# ML estimates for real and hypothetical materials (not first-principles results)

ML-DFT-r2SCAN gives GaCu4Sb2Pd (P-4) a predicted band gap of 0.00 eV.
ML-DFT-r2SCAN predicts that Sn2GeSi (P4/nmm) has a predicted band gap of 0.00 eV.
ML-DFT-r2SCAN gives ScCoRuSn (F-43m) a predicted band gap of 0.00 eV.
ML-DFT-r2SCAN gives InIrO (P-4m2) a predicted band gap of 0.00 eV.